Estimated by a model fitted to DFT

[estimated r²SCAN+rVV10] tetragonal K2PtCl4(001) grown on orthorhombic Ca2Sn(100): ideal work of separation = 1.22 J m-2
[estimated r²SCAN+rVV10] monoclinic BiO2(100) grown on tetragonal Ba3SiO5(110): ideal work of separation = 1.48 J m-2
[estimated r²SCAN+rVV10] cubic PrCd(110) grown on cubic K2Se(110) (remark: this method failed a lab check: work of separation): ideal work of separation = 0.79 J m-2
[estimated r²SCAN+rVV10] Ga(010) on SrMoO4(112) (remark: this method failed a lab check: a work of adhesion's change between two substrates): ideal work of separation = 0.66 J m-2